Surrogate-model predictions

* Li2AgSb(100) covered by SiC2N4(100): ML-predicted r2SCAN+rVV10 work of interfacial separation 1.49 J/m^2
* sodium oxide (110) covered by platinum(100): ML-predicted r2SCAN+rVV10 (remark: this method failed a lab check: work of separation) work of interfacial separation 1.96 J/m^2
* Ti(0001) on LiCl(110) (rock salt structure): ML-predicted r2SCAN+rVV10 (remark: this method failed a lab check: a work of adhesion's change between two substrates) work of separation (WoS) 0.95 J/m^2
* P63/mmc Ho(0001) on Cmmm Ta5B6(010): ML-predicted r2SCAN+rVV10 work of interfacial separation 4.23 J/m^2